# Values estimated by a neural network for known or invented materials (not calculations)

ML-r2SCAN with HSE06's shift predicts that amorphous Hf72Ni26Si2 oxide (remark: a learned potential made the glass; this method failed a lab check) has an estimated Tauc band gap of 4.8 eV.

ML-r²SCAN gives TaPt2 in contact with Ge(110) an interfacial energy of 0.8 J/m^2.

ML-r2SCAN with HSE06 band edges gives antisite silver on the gallium sublattice in potassium gallium silver selenide (KGa2AgSe4) (Pmn2_1) (in the growth that favours it most) (remark: further charges may be stable) a formation energy with the Fermi level at midgap of 0.6 eV.

ML-r²SCAN gives the (110) surface plane of CaCo2AsN (Cmcm) a specific surface energy of 1.4 J/m^2.

ML-r²SCAN gives the (11-23) surface plane of EuAsF5 (R3m) (from the bulk band edges) a VBM depth below vacuum of 3.8 eV.

ML-r²SCAN predicts that amorphous Sb71Al29 oxynitride with 23% N (remark: a learned potential made the glass) has a form. energy of -1.7 eV per atom.

ML-r2SCAN+rVV10 with HSE06 band edges predicts that R-3m TlBiTe2(0001) on Pbca HfO2(010) has a valence band lineup (TlBiTe2 measured from HfO2) of 3.9 eV.

ML-HSE06+SOC predicts that the In0.375Al0.625As0.4375Sb0.5625/In0.5625Al0.4375As0.8125P0.1875 heterojunction, (001) orientation, at the in-plane lattice constant of InP (remark: this method failed a lab check) has a valence band lineup (In0.375Al0.625As0.4375Sb0.5625 measured from In0.5625Al0.4375As0.8125P0.1875) of 0.7 eV.